Surrogate-model predictions

With ML-predicted r²SCAN+rVV10, we obtain for InAs(110) [F-43m] on a TbNiSb(110) [F-43m] substrate a work of separation of 1.63 J m-2.
Calculations on Ni(111)/TiSi(110) with ML-predicted r²SCAN+rVV10 (remark: this method has passed no lab check, and failed one on pairs that react) yield a work of separation of 3.87 J m-2.
Calculations on SmRh(110) [Pm-3m] on a Cu₂O(110) [Pn-3m] substrate with ML-predicted r²SCAN+rVV10 (remark: this method failed a lab check: work of separation) yield a work of separation of 2.82 J m-2.
With ML-predicted r²SCAN+rVV10, we obtain for ZrNi₃(10-10) [P6₃/mmc] on a SrGa₄(101) [I4/mmm] substrate a work of separation of 3.08 J m-2.
With ML-predicted r²SCAN+rVV10, we obtain for SrAg₅(10-10) [P6/mmm] on a CaGa₄O₇(100) [C2/c] substrate (remark: this method failed a lab check: work of separation) a work of separation of 2.16 J m-2.
Calculations on Ta₂N(0001) [P-31m] on a Bi(01-15) [R-3m] substrate with ML-predicted r²SCAN+rVV10 yield a work of separation of 2.45 J m-2.
Calculations on Ti₂N(110) [P4₂/mnm] on an Al₅C₃N(0001) [P6₃/mmc] substrate with ML-predicted r²SCAN+rVV10 (remark: this method failed a lab check: work of separation) yield a work of separation of 2.59 J m-2.
Calculations on MgBr₂(0001) [P-3m1] on a BeS(110) [F-43m] substrate with ML-predicted r²SCAN+rVV10 yield a work of separation of 0.2 J m-2.
With ML-predicted r²SCAN+rVV10, we obtain for MoO₂(100) [P4₂/mnm] on a TiSi(210) [Pnma] substrate a work of separation of 1.9 J m-2.
Calculations on Fm-3m NdS(100) on Pm-3m FeRh(110) with ML-predicted r²SCAN+rVV10 yield a work of separation of 1.76 J m-2.
With ML-predicted r²SCAN+rVV10, we obtain for CoGe(110) [C2/m] on a NiB(010) [Cmcm] substrate a work of separation of 3.29 J m-2.
Calculations on BeSe(111)A [F-43m] on an InSiTe₃(0001) [P-31m] substrate with ML-predicted r²SCAN+rVV10 yield a work of separation of 0.37 J m-2.